Machine-learning estimates for materials that may not exist (not calculations):

When the As(01$\bar{1}$2)–monolayer Bi$_{2}$Se$_{3}$ interface is calculated with ML-r2SCAN+rVV10, the unrelaxed work of separation W$_{sep}$ is 0.33 J m⁻².